{"formula": "monolayer BiOBr/CoSi2(110) interface", "xc": "ML-r2SCAN+rVV10 with HSE06 band edges", "remark": "this method failed a lab check", "electron barrier [eV]": -0.16}